Estimated by a model fitted to DFT

We ran ML-estimated r2SCAN+rVV10 on R-3m CuFeO2(01-12) on R-3m CuRhO2(10-11) and found that its interfacial work of separation is 2.2 J/m2.
When a tetragonal CuAu (001)/tetragonal Ni2B (110) stack is calculated with ML-estimated r2SCAN+rVV10, the interfacial work of separation is 3.99 J/m2.
We ran ML-estimated r2SCAN+rVV10 on I4/mmm WSi2(001) on P63/mmc Hf(10-10) and found that its interfacial work of separation is 4.43 J/m2.
We ran ML-estimated r2SCAN+rVV10 on a cubic SrTiO3 (110)/cubic GaP (100) stack and found that its interfacial work of separation is 0.68 J/m2.
When a tetragonal Ni3P (110)/tetragonal AgGaSe2 (101) stack is calculated with ML-estimated r2SCAN+rVV10 (remark: this method failed a lab check: work of separation), the interfacial work of separation is 1.11 J/m2.
When P63/mcm Hf5Al3N(10-11) on I4/mcm Ta2Si(101) is calculated with ML-estimated r2SCAN+rVV10, the interfacial work of separation is 4.15 J/m2.
We ran ML-estimated r2SCAN+rVV10 on a tetragonal MoO2 (001)/rhombohedral CdCN2 (01-12) stack (remark: this method failed a lab check: work of separation) and found that its interfacial work of separation is 1.21 J/m2.
When Pmmn Ag3Sn(001) on Fm-3m LaSe(100) is calculated with ML-estimated r2SCAN+rVV10, the interfacial work of separation is 1.3 J/m2.